## Ba2InF7 (space group Pnma)
ML-r2SCAN+rVV10 results
CBM effective mass: 0.7 m₀

## melt-quenched amorphous Si0.43Ge0.22Mg0.19Y0.16O1.26N0.31
ML-r2SCAN+rVV10 results
remark: a learned potential made the glass
formation energy per atom (E_form): -2.5 eV per atom

## NpGeTe3 (space group R-3), neutral vacancy on the Te sublattice, Te-rich limit
ML-r2SCAN+rVV10 results
formation energy: 2.2 eV

## Ge4Cu2O (111) surface (space group Fd-3m)
ML-r²SCAN results
E_ads of H2O (r2SCAN): -0.5 eV

## La4YON4 (10-17) surface (space group R-3m)
ML-r2SCAN+rVV10 results
work function: 2.1 eV

## SrZrO3(110) [Pm-3m] deposited on C(111) [Fd-3m]
ML-r2SCAN+rVV10 results
remark: this method failed a lab check
work of separation W_sep: 3.0 J/m²

## K0.5Ag0.5TaO3/AgTaO3 on SrTiO3(001)
an ML model of a dielectric-dependent hybrid with spin–orbit coupling results
remark: this method failed a lab check
conduction band lineup (AgTaO3 measured from K0.5Ag0.5TaO3): 0.1 eV

## Sc2NbRe3 (01-12) surface (space group R-3m)
ML-r²SCAN results
work function: 3.8 eV

## melt-quenched amorphous Ag52Ge15As33 (at.%)
ML-r2SCAN+rVV10 results
remark: a learned potential made the glass
ρ: 7.6 g cm⁻³

## β-Al1.25Ga0.75O3/β-Al0.75In0.5Ga0.75O3 on β-Ga2O3(−201)
an ML model of a dielectric-dependent hybrid with spin–orbit coupling results
remark: this method failed a lab check
valence band lineup (β-Al1.25Ga0.75O3 measured from β-Al0.75In0.5Ga0.75O3): -0.6 eV

## In0.875Ga0.125As0.5Sb0.5/AlAs0.3125Sb0.6875, (110) orientation, at the in-plane lattice constant of InAs
ML-HSE06 with spin–orbit coupling results
remark: this method failed a lab check
conduction band lineup (AlAs0.3125Sb0.6875 measured from In0.875Ga0.125As0.5Sb0.5): 0.9 eV

## Hf2Si on top of InGaAs2(001)
ML-r²SCAN results
specific interfacial energy: 0.4 J/m²

## BL Hf2PTe2
ML-r2SCAN+rVV10 results
remark: this method failed a lab check
ideal work of separation: 0.36 J/m²

## RbNaY2Ti4O12 (space group Pmn2_1)
ML-r²SCAN results
ε_inf: 4.8

## Zr2Ta4Fe2Co31B10 (space group Fm-3m)
ML-revTPSS results
estimated band gap Eg: 0.0 eV

## cesium uranyl nitrate (space group P6_3mc)
ML-r²SCAN results
ε_inf: 2.5

## RaCaGe (space group P4/nmm)
ML-r²SCAN results
estimated band gap Eg: 0.4 eV

## single-layer SnSe/RhTe2 interface
ML-r2SCAN+rVV10 results
work of separation without relaxation: 0.4 J/m²

## Ta4O5 (201) surface (space group P4_2/nmc)
ML-RPBE results
ΔE_S (RPBE): -2.9 eV

## melt-quenched amorphous H51C30Si19 (ρ = 2.309 g/cm³)
ML-r2SCAN+rVV10 results
remark: a learned potential made the glass
formation energy per atom (E_form): 0.0 eV per atom

## Rb2U3O8(TeO3)2 (space group P2_1/c)
ML-HSE06, on the structure from r2SCAN+U results
ε_inf: 3.4

## KLiMgTe2 (space group P3m1)
ML-r²SCAN results
r2SCAN-calculated ε_inf: 4.6

## melt-quenched amorphous Zn3As48Te49 (at.%)
ML-r2SCAN with HSE06's shift results
remark: a learned potential made the glass; this method failed a lab check
estimated Tauc band gap: 0.7 eV

## Hg in W at 800 K
ML-r²SCAN results
grain-boundary segregation free energy ΔG_seg: -1.7 eV